Surrogate-model predictions

surrogate HSE06 run on α-quartz SiO2, complex of one Cu atom in an interstitial position and O at an interstitial site at nearest-neighbour separation finished: pair binding energy (Cu_i(+1) + O_i(-1) → Cu_i–O_i(0)) = 2.44 eV
estimated HSE06 run on wurtzite ZnO, Se substituting for O next to a V_Zn vacancy finished: binding energy when E_F lies at the conduction band's bottom = 1.01 eV
ML-HSE06 run on In0.5Ga0.5As, with In and Ga in alternate (001) planes (the real alloy is mostly random), one P atom in place of a host As atom as a nearest neighbour of one B atom in place of a host Ga atom finished: charge-neutral pair binding energy = -0.11 eV
ML-HSE06 run on β-Si3N4, Zr on Si's site next to interstitial Fe finished: binding energy (attraction positive) for Zr_Si(0) + Fe_i(+1) → Zr_Si–Fe_i(+1) = 0.42 eV
surrogate HSE06 run on monoclinic ZrO2 (space group P21/c), barium atom occupying a zirconium site next to calcium substituting for zirconium (remark: shallow levels aren't counted) finished: distance of the -2/-4 level below the conduction band = 2.94 eV
ML-estimated HSE06 run on 3C-SiC (space group F-43m), C_Si-Cu_Si complex (remark: shallow levels aren't counted) finished: +1/0 level, VBM-referenced = 0.05 eV
ML-HSE06 run on bulk 2H-WSe2, Cu_W-Ta_W pair finished: binding energy (positive if they attract) (Cu_W(-1) + Ta_W(-1) → Cu_W–Ta_W(-2)) = -0.22 eV
estimated HSE06 run on zinc-blende GaAs, one Mg atom in place of a host Ga atom and the Ga_As substitutional defect side by side (remark: shallow levels aren't counted) finished: ε(-1/-2) − E_V = 1.11 eV
ML-predicted HSE06 run on Si-I, complex of an extra, interstitial Cr atom and a H interstitial finished: binding energy with pair and constituents neutral = 2.1 eV
estimated HSE06 run on alpha-SnO, nearest-neighbor pair of a V_Sn vacancy and copper in place of one tin atom finished: binding energy evaluated at the valence band's top = 0.95 eV
ML-predicted HSE06 run on wurtzite AlN, S_N-Sr_Al complex finished: equilibrium binding energy at the valence band's top = -0.19 eV
ML-estimated HSE06 run on wurtzite GaN, Ca on Ga's site next to interstitial Cu finished: binding energy at E_F = the valence band's top = 0.91 eV
ML-estimated r2SCAN run on TiN, Sn_N–V_N complex, rock-salt finished: kinetic barrier to long-range diffusion = 4.86 eV
ML-predicted HSE06 run on 2H-MoS2 (space group P63/mmc), Nb_Mo-Re_Mo complex (remark: shallow levels aren't counted) finished: E(0/-1) − E_VBM = 1.42 eV
ML-HSE06 run on Cu2O (space group Pn-3m), Cd on Cu's site next to interstitial Mn finished: equilibrium binding energy at the valence band's top = -0.93 eV
ML-estimated r2SCAN run on GaSb (space group F-43m), vacancy-mediated Sc diffusion, zinc-blende, on Ga's site, paired with a vacancy of Ga, charge -3 finished: energy barrier for diffusion (excluding formation) = 1.9 eV